ML estimates for known or invented materials (not first-principles results).

Within an ML model of a learned potential, As-Te glass (20 at.% Te, balance As) is found to have a mass density of 4.9 g/cm^3. Within an ML model of a learned potential, silicon titanium tantalum oxynitride glass (Ti/(Si+Ti+Ta) = 0.12, Ta/(Si+Ti+Ta) = 0.08, N/(N+O) = 0.06) is found to have a mass density of 2.7 g/cm^3.